Task: estimate the ML-r2SCAN+U+rVV10 result for NaCr4SeCl11 (space group P2).
Answer: splitting between the top valence band and the next same-spin band 0.014 eV

Task: estimate the ML-r2SCAN meta-GGA result for Tl$_{3}$U$_{2}$PuO$_{9}$ (space group P-3m1, trigonal).
Answer: splitting between the top valence band and the next same-spin band 0.092 eV

Q: What does ML-r2SCAN+U give for Ca$_{2}$MnTa$_{2}$O$_{8}$ (space group C2/c, monoclinic)?
A: The splitting between the top valence band and the next same-spin band is 0.002 eV.

Task: estimate the ML-r2SCAN meta-GGA result for K4IrO5 (space group P-1).
Answer: splitting between the top valence band and the next same-spin band 0.006 eV

Task: estimate the ML-r2SCAN+U result for NaCaBaFeSi$_{4}$O$_{12}$ (space group C2, monoclinic).
Answer: splitting between the top valence band and the next same-spin band 0.009 eV

Q: What does ML-r2SCAN+U give for ZnSi2Mo2Se2O12 (space group C2/c)?
A: The splitting between the top valence band and the next same-spin band is 0.006 eV.

Q: What does ML-r2SCAN+U give for MgZnMnSiO$_{6}$ (space group Cmce, orthorhombic)?
A: The splitting between the top valence band and the next same-spin band is 0.004 eV.

Q: What does ML-r2SCAN+U+rVV10 give for (AsH$_{4}$)$_{2}$VOF$_{4}$ (space group Pna2$_{1}$, orthorhombic)?
A: The splitting between the top valence band and the next same-spin band is 0.002 eV.

Q: What does ML-r2SCAN+U give for ZnCrF$_{5}$ (space group P2$_{1}$2$_{1}$2$_{1}$, orthorhombic)?
A: The splitting between the top valence band and the next same-spin band is 0.001 eV.

Task: estimate the ML-r2SCAN+U result for Y2Cu2O5 (space group Pm).
Answer: splitting between the top valence band and the next same-spin band 0.010 eV

Task: estimate the ML-r2SCAN meta-GGA result for K2LiCrH6 (space group Fm-3m).
Answer: splitting between the top valence band and the next same-spin band 0.000 eV

Q: What does ML-r2SCAN+U give for ZnCr$_{2}$TiO$_{6}$ (space group R3, rhombohedral)?
A: The splitting between the top valence band and the next same-spin band is 0.019 eV.

Task: estimate the ML-r2SCAN meta-GGA result for LuMnSiAg$_{3}$S$_{6}$ (space group P2$_{1}$/c, monoclinic).
Answer: splitting between the top valence band and the next same-spin band 0.007 eV

Q: What does ML-r2SCAN+U give for CaLa6Mg2Cr3O12 (space group P21212)?
A: The splitting between the top valence band and the next same-spin band is 0.015 eV.

Task: estimate the ML-r2SCAN meta-GGA result for yttrium manganese aluminum sulfide (Y₃MnAlS₇) (space group P6₃, #173).
Answer: splitting between the top valence band and the next same-spin band 0.001 eV

Task: estimate the ML-r2SCAN+U result for La2VO5 (space group C2/c).
Answer: splitting between the top valence band and the next same-spin band 0.003 eV